Calculated results with some random noise added

{"compound": "silicon", "system": "C substituting for Si beside substitutional C on the Si sublattice", "method": "approximate HSE06", "binding energy of the neutral pair [eV]": -2.02}
{"compound": "baddeleyite-type HfO2", "system": "substitutional W on the Hf site adjacent to Sc substituting for Hf", "method": "approximate HSE06", "pair binding energy for a Fermi level at mid-gap [eV]": 0.28}
{"compound": "orthorhombic Si2N2O", "system": "substitutional P on the Si site immediately neighbouring the H_i defect", "method": "approximate HSE06", "binding energy (positive if they attract) (P_Si(-1) + H_i(-1) → P_Si–H_i(-2)) [eV]": 0.21}
{"compound": "InGaZnO4", "space_group": "P2/m", "system": "Mg atom occupying a Zn site paired with a V_In vacancy, an ordered alloy", "method": "approximate HSE06", "remark": "Mg_Zn–v_In(-3) can rearrange into a lower defect; Mg_Zn–v_In can rearrange into a lower defect", "reaction energy gain for Mg_Zn(0) + v_In(-3) → Mg_Zn–v_In(-3) [eV]": -0.14}
{"compound": "quartz-type GeO2", "system": "nearest-neighbor pair of the Ge vacancy and Hf in place of one Ge atom", "method": "approximate HSE06", "remark": "the host may rearrange around Hf_Ge–v_Ge(+1); v_Ge can rearrange into a lower defect", "fixed-charge binding energy for Hf_Ge(+1) + v_Ge(0) → Hf_Ge–v_Ge(+1) [eV]": 2.23}
{"compound": "wurtzite GaN", "space_group": "P63mc", "system": "C on N's site next to Mn on Ga's site", "method": "approximate HSE06", "binding energy of the complex formed via C_N(0) + Mn_Ga(+1) → C_N–Mn_Ga(+1) [eV]": 1.66}
{"compound": "α-quartz SiO2", "space_group": "P3221", "system": "N on O's site next to S on O's site", "method": "approximate HSE06", "charge-conserving binding energy for N_O(-1) + S_O(0) → N_O–S_O(-1) [eV]": -0.33}
{"compound": "β-Ga2O3", "system": "first-neighbour pair formed by the Be_Ga substitutional defect and one S atom in place of a host O atom", "method": "approximate HSE06", "remark": "S_O(+4) may not be converged; the host may rearrange around S_O(+4)", "binding energy (positive if they attract) (Be_Ga(-1) + S_O(+4) → Be_Ga–S_O(+3)) [eV]": 2.49}
{"compound": "beta-Si3N4", "space_group": "P63/m", "system": "Si_N substitutional defect paired with the Si_N substitutional defect at nearest-neighbour distance", "method": "approximate HSE06", "binding energy in the neutral charge state [eV]": 5.05}
{"compound": "zinc-blende GaAs", "system": "substitutional Si on the Ga site in the first coordination shell of an empty Ga lattice site", "method": "approximate HSE06", "remark": "v_Ga can rearrange into a lower defect", "complex binding energy for total charge -2 [eV]": 1.14}
{"compound": "monoclinic ZrO2", "space_group": "P21/c", "system": "Ti at a site normally held by Zr as a nearest neighbour of the Ga-on-Zr substitution", "method": "approximate HSE06", "remark": "the host may rearrange around Ga_Zr–Ti_Zr(+2); the host may rearrange around Ga_Zr(+1)", "energy lowering upon pairing, Ga_Zr(+1) + Ti_Zr(+1) → Ga_Zr–Ti_Zr(+2) [eV]": 0.49}
{"compound": "α-Al2O3", "system": "complex of C at an O site and a Cu atom at an interstitial site", "method": "approximate HSE06", "remark": "a level of C_O–Cu_i may be missing", "binding energy with pair and constituents neutral [eV]": 5.83}
{"compound": "wurtzite AlN", "space_group": "P63mc", "system": "C_N-V_N pair", "method": "approximate HSE06", "charge-conserving binding energy for C_N(0) + v_N(+1) → C_N–v_N(+1) [eV]": 1.1}
{"compound": "zinc-blende GaSb", "system": "H_i-H_i complex", "method": "approximate HSE06", "binding energy (positive if they attract) (Fermi level at the valence band's top) [eV]": 1.09}
{"compound": "germanium", "system": "N on Ge's site next to interstitial F", "method": "approximate HSE06", "Fermi-level-dependent binding energy at mid-gap [eV]": 1.13}
{"compound": "4H-SiC", "system": "nitrogen atom at an interstitial site beside nitrogen on the carbon site", "method": "approximate HSE06", "remark": "N_i can rearrange into a lower defect", "binding energy of the neutral pair [eV]": 2.6}
{"compound": "molybdenite (MoS2)", "space_group": "P63/mmc", "system": "Cl_S-N_S pair", "method": "approximate HSE06", "binding energy of the complex formed via Cl_S(0) + N_S(-1) → Cl_S–N_S(-1) [eV]": -0.08}
{"compound": "zinc-blende SiGe", "space_group": "F-43m", "system": "P atom occupying a Ge site beside C on the Si site, an ordered alloy", "method": "approximate HSE06", "remark": "C_Si–P_Ge(0) can rearrange into a lower defect; C_Si(0) can rearrange into a lower defect", "binding energy in the neutral charge state [eV]": -0.17}
{"compound": "HfSiO4", "space_group": "I41/amd", "system": "F on O's site next to interstitial H", "method": "approximate HSE06", "remark": "the host may rearrange around F_O–H_i(-2); the host may rearrange around F_O(-1)", "fixed-charge binding energy (q = -2) [eV]": -0.26}
{"compound": "cubic BN", "system": "complex of S in place of one N atom and a vacant B site", "method": "approximate HSE06", "binding energy (Fermi level at mid-gap) [eV]": 4.73}
{"compound": "zinc-blende InP", "system": "single H interstitial paired with a single N atom replacing P at nearest-neighbour distance", "method": "approximate HSE06", "binding energy (attraction positive) for N_P(0) + H_i(+1) → N_P–H_i(+1) [eV]": 0.95}
{"compound": "zinc-blende CdTe", "system": "first-neighbour pair formed by substitutional Ga on the Cd site and Ga occupying one Cd site", "method": "approximate HSE06", "binding energy (positive if they attract) (Ga_Cd(+1) + Ga_Cd(+1) + 2 e⁻ → Ga_Cd–Ga_Cd(0)) [eV]": -0.27}
{"compound": "α-SnO", "space_group": "P4/nmm", "system": "nearest-neighbor pair of Y replacing a Sn atom and Ga on the Sn site", "method": "approximate HSE06", "binding energy (positive if they attract) (Fermi level at the valence band's top) [eV]": 0.41}
{"compound": "cubic ZnSe", "system": "H interstitial immediately neighbouring the In-on-Zn substitution", "method": "approximate HSE06", "binding energy (positive if they attract) (In_Zn(+1) + H_i(-1) → In_Zn–H_i(0)) [eV]": 1.3}